ML-PBEsol gives the (010) face of CrB-type TaB a work function of 4.59 eV.

ML-r²SCAN gives the (20-21) surface of Ho2OsAl3 (P63/mmc) a work function of 3.56 eV.

ML-r²SCAN gives the (310) face of gadolinium lutetium silicide (GdLuSi) (I4/mmm) a work function of 3.38 eV.

ML-r²SCAN gives the (11-22) face of yttrium silicide (Y<sub>5</sub>Si<sub>3</sub>) (P6<sub>3</sub>/mcm) a work function of 3.24 eV.

ML-r²SCAN predicts that the (11-20) face of Mg-Ag-Sn-Hg compound Mg<sub>7</sub>Ag<sub>22</sub>Sn<sub>7</sub>Hg<sub>2</sub> (P6<sub>3</sub>/mmc) has a work function of 4.23 eV.

ML-r²SCAN gives the (10-10) face of Ru-Ir-Mg compound RuIrMg<sub>6</sub> (P-3m1) a work function of 3.38 eV.

ML-r²SCAN+rVV10 gives the (101) surface of Bi4Cu2O (I4/mmm) a work function of 4.06 eV.

ML-r²SCAN gives the (11-20) face of TiNbCP (P6<sub>3</sub>mc) a work function of 3.82 eV.

ML-r²SCAN predicts that the (331) face of Zr-Cu-In compound ZrCu<sub>4</sub>In (F-43m) has a work function of 4.41 eV.

ML-RPBE gives the (211) face of Mg-Zr-Pd-Cu compound Mg<sub>4</sub>Zr<sub>4</sub>PdCu (Pmma) a work function of 3.65 eV.

ML-r²SCAN gives the (201) face of zirconium indium nitride (Zr<sub>3</sub>InN) (C2/m) a work function of 3.84 eV.

ML-r²SCAN+rVV10 predicts that the (30-31) face of Sr-Y-Sn-Rh compound Sr<sub>2</sub>Y<sub>6</sub>Sn<sub>21</sub>Rh<sub>12</sub> (P-6m2) has a work function of 4.06 eV.

ML-r²SCAN predicts that the (111) face of Ni-Rh compound NiRh<sub>2</sub> (Fd-3m) has a work function of 4.93 eV.

ML-LDA predicts that the (131) surface of Zr5Pt6 (C2/m) has a work function of 4.27 eV.

ML-r²SCAN gives the (10-11) face of Mg<sub>3</sub>Zr<sub>2</sub>Zn<sub>4</sub>PPd<sub>5</sub> (P-3m1) a work function of 3.88 eV.

ML-r²SCAN gives the (110) surface of Gd3Dy3Pd8Au8 (Immm) a work function of 4.02 eV.

ML-r²SCAN gives the (11-20) face of Mg<sub>6</sub>Zr<sub>4</sub>Ti<sub>2</sub>W<sub>3</sub>N<sub>15</sub> (P3m1) a work function of 3.43 eV.

ML-r²SCAN predicts that the (012) face of zirconium hafnium nitride (ZrHfN<sub>2</sub>) (Pmmn) has a work function of 2.74 eV.

ML-r²SCAN gives the (01-18) face of Sm-Zr-Pt-Rh compound Sm<sub>2</sub>Zr<sub>2</sub>PtRh<sub>6</sub> (R3m) a work function of 3.77 eV.

ML-r²SCAN gives the (331) face of Sc-Ti-Ru compound ScTiRu<sub>2</sub> (Fm-3m) a work function of 3.88 eV.

ML-r²SCAN predicts that the (100) face of Rh (Fm-3m) has a work function of 4.99 eV.

ML-r²SCAN+rVV10 gives the (11-22) face of erbium rhodium germanide (Er<sub>2</sub>RhGe<sub>3</sub>) (P6<sub>3</sub>/mmc) a work function of 3.98 eV.

ML-r²SCAN predicts that the (11-1) face of TaWCN (Cm) has a work function of 4.26 eV.

ML-PBEsol predicts that the (116) face of Li-Hf-In-Au compound Li<sub>6</sub>Hf<sub>3</sub>In<sub>9</sub>Au<sub>4</sub> (P-4m2) has a work function of 3.90 eV.